# Estimates from a network trained on simulations

Calculations on non-crystalline Ga0.47Te0.41Se0.12 with an ML model of a learned potential yield a ρ of 4.93 g/cc. Calculations on Mn12In5Cu9Ni4O44 [Im-3] with ML-r2SCAN+U yield a Drude plasma energy ħΩ_p of 1.41 eV.